Estimates from a network trained on simulations:

Task: estimate the ML-r2SCAN+U result for the interchange of one Co atom and one W atom in Yb2CoWO6 in P-1 (charge: 0).
Answer: energy to exchange two nearby atoms 1.92 eV

Q: What does ML-DFT-r2SCAN give for the interchange of one Cu atom and one As atom in ZrCuAs in Pnma (charge: 0)?
A: The energy to exchange two nearby atoms is 2.36 eV.